ML SnS in contact with TaC(100) / ML-r²SCAN+rVV10 / unrelaxed work of separation: 0.83 J/m²
ML h-BN in contact with Tl(0001) / ML-r²SCAN+rVV10 / unrelaxed work of separation: 0.28 J/m²
ML MoS2 in contact with Cu(100) / ML-r²SCAN+rVV10 / unrelaxed work of separation: 1.12 J/m²
monolayer GaSe on ZrN(100) / ML-r²SCAN+rVV10 / unrelaxed work of separation: 1.21 J/m²
ML SnSe in contact with Al(111) / ML-r²SCAN+rVV10 / unrelaxed work of separation: 0.61 J/m²
monolayer arsenene on Sn(100) / ML-r²SCAN+rVV10 / unrelaxed work of separation: 0.40 J/m²
ML PdSe2 in contact with NiSi2(111) / ML-r²SCAN+rVV10 / unrelaxed work of separation: 1.84 J/m²
monolayer BiOCl on Co(10-10) / ML-r²SCAN+rVV10 / unrelaxed work of separation: 0.54 J/m²
ML Bi2Te3 in contact with Bi(01-12) / ML-r²SCAN+rVV10 / unrelaxed work of separation: 0.35 J/m²
monolayer GeSe on PdTe2 / ML-r²SCAN+rVV10 / unrelaxed work of separation: 0.39 J/m²
ML GaSe in contact with Bi(01-12) / ML-r²SCAN+rVV10 / unrelaxed work of separation: 0.28 J/m²
monolayer TiS3 on TiTe2 / ML-r²SCAN+rVV10 / unrelaxed work of separation: 0.29 J/m²
ML BiOI in contact with Ag(100) / ML-r²SCAN+rVV10 / unrelaxed work of separation: 0.50 J/m²
ML SnO in contact with Sc(0001) / ML-r²SCAN+rVV10 / unrelaxed work of separation: 1.45 J/m²
ML MoSe2 in contact with Mo(110) / ML-r²SCAN+rVV10 / unrelaxed work of separation: 1.56 J/m²
ML ZrNCl in contact with IrTe2 / ML-r²SCAN+rVV10 / unrelaxed work of separation: 0.22 J/m²
ML ZrSe2 in contact with Mg(0001) / ML-r²SCAN+rVV10 / unrelaxed work of separation: 0.76 J/m²
monolayer GaSe on As(01-12) / ML-r²SCAN+rVV10 / unrelaxed work of separation: 0.30 J/m²
monolayer MoSSe (S side down) on NbS2 / ML-r²SCAN+rVV10 / unrelaxed work of separation: 0.34 J/m²
monolayer WSi2N4 on Zn(0001) / ML-r²SCAN+rVV10 / unrelaxed work of separation: 0.38 J/m²
ML Sb2Te3 in contact with Td-MoTe2 / ML-r²SCAN+rVV10 / unrelaxed work of separation: 0.27 J/m²
monolayer InSe on In(101) / ML-r²SCAN+rVV10 / unrelaxed work of separation: 0.35 J/m²
ML α-In2Se3 (tetrahedral In down) in contact with Ru(10-11) / ML-r²SCAN+rVV10 / unrelaxed work of separation: 4.20 J/m²
monolayer Sb2Te3 on VSe2 / ML-r²SCAN+rVV10 / unrelaxed work of separation: 0.29 J/m²
ML PdS2 in contact with Sb(01-12) / ML-r²SCAN+rVV10 / unrelaxed work of separation: 0.36 J/m²
ML InSe in contact with V(100) / ML-r²SCAN+rVV10 / unrelaxed work of separation: 5.40 J/m²
ML SnO in contact with TiC(100) / ML-r²SCAN+rVV10 / unrelaxed work of separation: 0.77 J/m²
ML GaSe in contact with TiS2 / ML-r²SCAN+rVV10 / unrelaxed work of separation: 0.25 J/m²
ML MoSe2 in contact with VSe2 / ML-r²SCAN+rVV10 / unrelaxed work of separation: 0.32 J/m²
ML MoSSe (Se side down) in contact with Tl(10-10) / ML-r²SCAN+rVV10 / unrelaxed work of separation: 0.41 J/m²
monolayer MoSe2 on Cd(0001) / ML-r²SCAN+rVV10 / unrelaxed work of separation: 0.47 J/m²
ML WSi2N4 in contact with TiSe2 / ML-r²SCAN+rVV10 / unrelaxed work of separation: 0.29 J/m²